{"compound": "NaCuO2", "space_group": "Pnnm", "system": "neutral Na vacancy, Na-rich", "method": "ML-r2SCAN", "formation energy [eV]": 4.69}